Surrogate-model predictions

film of cubic YH2(111) on trigonal Ba5Nb4O15(0001) by ML-predicted r2SCAN+rVV10 (remark: this method failed a lab check: work of separation) => work of separation 0.73 J/m²